Learned estimates of DFT results (not calculations)

[ML-r2SCAN+rVV10 and PBEsol] CsRb3Gd4Se12S4 (space group P-1): total infrared intensity = 2854 km/mol